Approximate values from a learned model for possibly hypothetical materials (not calculations):

[ML-HSE06] amorphous S44Ti34La22 oxide (remark: a learned potential made the glass): estimated electronic gap counting tail states = 4.30 eV
[ML-r2SCAN] K2Mg5SnO8 [R-3m], (0001) surface: surface energy γ = 0.84 J m-2